# A fitted model's guesses for possibly hypothetical materials (not simulated directly)

With ML-r2SCAN meta-GGA, we obtain for Ir16Ge19B (P1) a ΔEf of -0.3 eV atom⁻¹.